ML estimates for real and hypothetical materials.

Calculations on monolayer PtSe2 on Y(10-10) with ML-r2SCAN+rVV10 yield a work of separation without relaxation of 4.3 J m⁻².